ML-r²SCAN with HSE06 band edges predicts that cadmium at the bismuth position (Cd_Bi) in BiGaO3 [Fmm2] (remark: further charges may be stable) has a transition level above valence band (0/-1) of 0.7 eV.